Estimated by a model fitted to DFT

| Compound | Theory | Remark | Result |
|---|---|---|---|
| P-3m1 Ni2In3(0001) on P4/mmm TiAl(101) | ML-estimated r2SCAN+rVV10 | - | work per unit area to separate the interface into two free surfaces 2.4 J/m² |
| P6₃/mmc WSe₂(0001) grown on Cmcm InVO₄(010) | ML-estimated r2SCAN+rVV10 | - | work per unit area to separate the interface into two free surfaces 0.38 J/m² |
| P3121 Te(10-10) on C2/m Ga4GeO8(001) | ML-estimated r2SCAN+rVV10 | - | work per unit area to separate the interface into two free surfaces 0.37 J/m² |
| Fm-3m Cu(111) grown on F-43m YPtSb(100) | ML-estimated r2SCAN+rVV10 | this method failed a lab check: work of separation | work per unit area to separate the interface into two free surfaces 2.06 J/m² |
| P6/mmm NbB₂(10-11) grown on P-3m1 BaMg₂P₂(0001) | ML-estimated r2SCAN+rVV10 | this method failed a lab check: work of separation | work per unit area to separate the interface into two free surfaces 1.31 J/m² |
| R-3c Ga₂O₃(0001) grown on R-3m Bi₂Se₃(0001) | ML-estimated r2SCAN+rVV10 | - | work per unit area to separate the interface into two free surfaces 0.39 J/m² |
| Pnma GdScO₃(001) grown on R-3m Ba₃Nb₂O₈(01-12) | ML-estimated r2SCAN+rVV10 | - | work per unit area to separate the interface into two free surfaces 1.55 J/m² |
| R-3m RbTmO₂(0001) grown on Pnma SrZrO₃(010) | ML-estimated r2SCAN+rVV10 | - | work per unit area to separate the interface into two free surfaces 0.34 J/m² |
| R3c BiAlO₃(11-20) grown on P2/c InNbO₄(110) | ML-estimated r2SCAN+rVV10 | - | work per unit area to separate the interface into two free surfaces 1.99 J/m² |
| P6/mmm NdGa2(0001) on Pnma Pd3B(010) | ML-estimated r2SCAN+rVV10 | - | work per unit area to separate the interface into two free surfaces 3.36 J/m² |
| I4/mmm In(110) on Cmcm InBr(010) | ML-estimated r2SCAN+rVV10 | this method failed a lab check: work of separation | work per unit area to separate the interface into two free surfaces 0.44 J/m² |
| Sr(111) coating on Si₃N₄(10−10) (α-silicon nitride structure) | ML-estimated r2SCAN+rVV10 | this method failed its lab check | reversible work per unit area to separate the interface into two free surfaces 2.28 J/m² |
| Cmcm CaAg(001) grown on Fm-3m Rb₂Se(111) | ML-estimated r2SCAN+rVV10 | this method failed a lab check: work of separation | work per unit area to separate the interface into two free surfaces 0.41 J/m² |
| Fd-3m LiGa(110) grown on Fd-3m Fe₃O₄(100) | ML-estimated r2SCAN+rVV10 | - | work per unit area to separate the interface into two free surfaces 1.56 J/m² |
| P6₃mc ZnO(10-10) grown on I4/mmm Ca₄As₂O(001) | ML-estimated r2SCAN+rVV10 | - | work per unit area to separate the interface into two free surfaces 1.33 J/m² |
| Pm-3m TiIr₃(100) grown on F-43m CdTe(110) | ML-estimated r2SCAN+rVV10 | this method failed a lab check: work of separation | work per unit area to separate the interface into two free surfaces 2.32 J/m² |
| Pm-3m YAg(110) grown on Pnma Rb₂ZnCl₄(010) | ML-estimated r2SCAN+rVV10 | this method failed a lab check: work of separation | work per unit area to separate the interface into two free surfaces 0.51 J/m² |
| P4/mbm V₃B₂(100) grown on Cmcm Hf₃AlN(021) | ML-estimated r2SCAN+rVV10 | - | work per unit area to separate the interface into two free surfaces 4.88 J/m² |
| C2/m TiO(20-1) grown on P4/nmm AgLaOS(102) | ML-estimated r2SCAN+rVV10 | this method failed a lab check: work of separation | work per unit area to separate the interface into two free surfaces 1.67 J/m² |
| Fm-3m PbS(100) on R-3m RbHoO2(0001) | ML-estimated r2SCAN+rVV10 | - | work per unit area to separate the interface into two free surfaces 0.26 J/m² |
| Pbcn Rh₂S₃(010) grown on C2/m BaBiO₃(10-1) | ML-estimated r2SCAN+rVV10 | - | work per unit area to separate the interface into two free surfaces 1.22 J/m² |
| P3₁21 IrGe₄(0001) grown on P6₃/mmc Zr₂InN(0001) | ML-estimated r2SCAN+rVV10 | - | work per unit area to separate the interface into two free surfaces 3.85 J/m² |
| Fd-3m YIr2(111) on Pn-3m SiC2N4(111) | ML-estimated r2SCAN+rVV10 | this method failed a lab check: work of separation | work per unit area to separate the interface into two free surfaces 1.96 J/m² |
| P4/mmm TiAl(110) on I-4 Ni3P(100) | ML-estimated r2SCAN+rVV10 | - | work per unit area to separate the interface into two free surfaces 3.76 J/m² |